{"formula": "Ru(0001) on WB(112) (α-MoB structure)", "xc": "ML-r²SCAN+rVV10", "remark": "this method failed a lab check", "interfacial cleavage energy [J m⁻²]": 4.99}
{"formula": "film of Zn(0001) on La2O3(0001)", "xc": "ML-r²SCAN+rVV10", "remark": "this method failed a lab check", "interfacial cleavage energy [J m⁻²]": 0.73}
{"formula": "Na(110) on MoN-ended MoN(11−20) (δ-MoN structure)", "xc": "ML-r²SCAN+rVV10", "remark": "this method failed a lab check", "interfacial cleavage energy [J m⁻²]": 1.38}
{"formula": "Ca(111) on ZnF2(110) (rutile structure)", "xc": "ML-r²SCAN+rVV10", "remark": "this method failed a lab check", "interfacial cleavage energy [J m⁻²]": 2.30}
{"formula": "film of Co(0001) on TaN-terminated Ta2N(10−11)", "xc": "ML-r²SCAN+rVV10", "remark": "this method failed a lab check", "interfacial cleavage energy [J m⁻²]": 3.25}
{"formula": "film of Pt(001) on MgAl2O4(001)", "xc": "ML-r²SCAN+rVV10", "remark": "this method failed a lab check", "interfacial cleavage energy [J m⁻²]": 1.02}
{"formula": "film of Al(001) on Sr2TiO4(001)", "xc": "ML-r²SCAN+rVV10", "remark": "this method failed a lab check", "interfacial cleavage energy [J m⁻²]": 1.19}
{"formula": "film of CuPd(110) on B-terminated NbB2(0001)", "xc": "ML-r²SCAN+rVV10", "remark": "this method failed a lab check", "interfacial cleavage energy [J m⁻²]": 3.72}
{"formula": "Pb(111) on BaWO4(101) (scheelite structure)", "xc": "ML-r²SCAN+rVV10", "remark": "this method failed a lab check", "interfacial cleavage energy [J m⁻²]": 0.32}
{"formula": "film of Fe(110) on Ta2O5(111)", "xc": "ML-r²SCAN+rVV10", "remark": "this method failed a lab check", "interfacial cleavage energy [J m⁻²]": 1.63}
{"formula": "film of Pt3Sn(111) on NiGe(210)", "xc": "ML-r²SCAN+rVV10", "remark": "this method failed a lab check", "interfacial cleavage energy [J m⁻²]": 2.63}
{"formula": "film of Os(0001) on MoB2(01−12)", "xc": "ML-r²SCAN+rVV10", "remark": "this method failed a lab check", "interfacial cleavage energy [J m⁻²]": 4.24}
{"formula": "film of Sn(100) on B-terminated HfB2(0001)", "xc": "ML-r²SCAN+rVV10", "remark": "this method failed a lab check", "interfacial cleavage energy [J m⁻²]": 2.28}
{"formula": "film of Be(0001) on B-terminated HfB2(0001)", "xc": "ML-r²SCAN+rVV10", "remark": "this method failed a lab check", "interfacial cleavage energy [J m⁻²]": 3.82}
{"formula": "film of Au(111) on Ta2C(0001)", "xc": "ML-r²SCAN+rVV10", "remark": "this method failed a lab check", "interfacial cleavage energy [J m⁻²]": 4.21}
{"formula": "film of V(110) on N-terminated MoN(11−20)", "xc": "ML-r²SCAN+rVV10", "remark": "this method failed a lab check", "interfacial cleavage energy [J m⁻²]": 4.88}
{"formula": "CuZn(110) on V-ended V3Si(111) (A15 structure)", "xc": "ML-r²SCAN+rVV10", "remark": "this method failed a lab check", "interfacial cleavage energy [J m⁻²]": 3.39}
{"formula": "film of NiAl(110) on ZnWO4(010)", "xc": "ML-r²SCAN+rVV10", "remark": "this method failed a lab check", "interfacial cleavage energy [J m⁻²]": 0.84}
{"formula": "film of La(001) on Al-terminated Ti3AlC2(0001)", "xc": "ML-r²SCAN+rVV10", "remark": "this method failed a lab check", "interfacial cleavage energy [J m⁻²]": 2.21}
{"formula": "Ir(001) on TiSi-ended Ti5Si3(0001) (Mn5Si3 structure)", "xc": "ML-r²SCAN+rVV10", "remark": "this method failed a lab check", "interfacial cleavage energy [J m⁻²]": 5.55}
{"formula": "film of W(110) on C54-type TiSi2(001)", "xc": "ML-r²SCAN+rVV10", "remark": "this method failed a lab check", "interfacial cleavage energy [J m⁻²]": 4.81}
{"formula": "film of Li(110) on α-silicon nitride-type Si3N4(10−10)", "xc": "ML-r²SCAN+rVV10", "remark": "this method failed a lab check", "interfacial cleavage energy [J m⁻²]": 2.59}
{"formula": "film of K(110) on BP(110)", "xc": "ML-r²SCAN+rVV10", "remark": "this method failed a lab check", "interfacial cleavage energy [J m⁻²]": 1.02}
{"formula": "film of CuPd(110) on MoO3(100)", "xc": "ML-r²SCAN+rVV10", "remark": "this method failed a lab check", "interfacial cleavage energy [J m⁻²]": 0.81}